Estimated by a model fitted to DFT

[estimated HSE06] monoclinic HfO2, interstitial Li next to interstitial Mn (remark: shallow levels aren't counted): transition level for -1/-2 relative to the VBM = 5.61 eV
[estimated r2SCAN] SiC, vacancy-assisted Mn on Si sites (with V_Si) carrying total charge 0, 3C: migration barrier = 4.79 eV